Within an ML model of a dielectric-dependent hybrid + spin-orbit coupling, the β-Al$_{0.25}$In$_{0.25}$Ga$_{1.5}$O$_3$/β-In$_{0.5}$Al$_{1.5}$O$_3$ heterojunction on β-Al$_{0.75}$Ga$_{1.25}$O$_3$(010) (remark: this method failed a lab check) is found to have a hole barrier from the first layer into the second of 0.3 eV.
Within ML-r2SCAN+rVV10, the Dy$_2$SeS (11$\bar{2}$0) surface (space group R3m) is found to have a surface energy of 1.3 J/m2.
the β-Al$_{0.25}$In$_{0.25}$Ga$_{1.5}$O$_3$/β-Ga$_{1.25}$Al$_{0.75}$O$_3$ heterojunction on β-Al$_{0.75}$In$_{0.25}$GaO$_3$(001) was studied in an ML model of a dielectric-dependent hybrid + spin-orbit coupling (remark: this method failed a lab check), where its hole barrier from the first layer into the second equals 0.1 eV.
A Ni-on-Zn substitution in CdZnS$_2$ (space group Pna2$_1$) was studied in ML-DFT-HSE06 (remark: further charges may be stable), where its transition level above valence band (0/-1) equals 2.3 eV.